Learned estimates of DFT results for real and hypothetical materials (not first-principles results)

According to ML-r2SCAN, glassy Fe₈₀B₁₃C₇ (remark: a learned potential made the glass) has a density of 7.36 g/cm³.